{"formula": "HfVSb", "sg": "P4/nmm", "case": "Hf and V on each other's sites, charge: 0", "xc": "ML-r²SCAN", "E_f (close antisite pair) [eV]": 1.32}
{"formula": "Ag₆I₈Pb", "sg": "Fm3̄m, cubic", "case": "neutral I vacancy defect (VI), I-rich regime", "xc": "ML-r²SCAN+rVV10", "E_f [eV]": 2.14}